Compound & Symmetry & Method & Maximum e_33 over all directions [C m⁻²] \\
\hline
VFe3O7 & C222_1, #20 & ML-r2SCAN & 0.35 \\
Ag2SrGeSe4 & Ama2, #40 & ML-r2SCAN & 0.27 \\
ZnAl2Te4 & I-4 & ML-r2SCAN+rVV10 and r2SCAN & 0.08 \\
NbAg3O4 & P-43m, #215 & ML-r2SCAN+rVV10 and r2SCAN & 0.31 \\
La3AcSe6O24 & Cm, #8 & ML-r2SCAN & 0.25 \\
BiY2SbO6 & R3, #146 & ML-r2SCAN & 2.74 \\
PoS2 & C2, #5 & ML-r2SCAN+rVV10 and r2SCAN & 2.15 \\
Ga3AlSb4 & I-42m & ML-r2SCAN+rVV10 and r2SCAN & 0.21 \\
In2BaTe4 & I-4, #82 & ML-r2SCAN+rVV10 and r2SCAN & 0.18 \\
CdB5O7F3 & Cmc2_1, #36 & ML-r2SCAN & 0.47 \\
NiNa2Se2 & Cmc2_1, #36 & ML-r2SCAN & 0.12 \\
AgAlTeSe & I212121 & ML-r2SCAN+rVV10 and r2SCAN & 0.21 \\
PtK2Se2 & Cmc2_1, #36 & ML-r2SCAN & 0.07 \\
Ga3AlSe4 & P6_3mc, #186 & ML-r2SCAN+rVV10 and r2SCAN & 0.05 \\
AlRbSe2 & I-42d, #122 & ML-r2SCAN+rVV10 and r2SCAN & 0.21 \\
LaTiCoPbS5 & Pm & ML-r2SCAN+rVV10 and HSE06 & 1.21 \\
TbPO4 & P3121 & ML-r2SCAN & 0.12 \\
Cr4InLiTe8 & F-43m, #216 & ML-r2SCAN and HSE06 & 0.06 \\
HfPdS2 & P3m1, #156 & ML-r2SCAN+rVV10 and r2SCAN & 0.81 \\
ZnHgO2 & Cm, #8 & ML-r2SCAN+rVV10 and r2SCAN & 0.55 \\
In3AlP4 & I-42m & ML-r2SCAN+rVV10 and r2SCAN & 0.03 \\
LiAg3S2 & R32, #155 & ML-r2SCAN & 0.22 \\
Be7CdSe8 & F-43m, #216 & ML-r2SCAN & 0.19 \\
Cd2BeCa4Ba2O9 & P1, #1 & ML-r2SCAN & 0.89 \\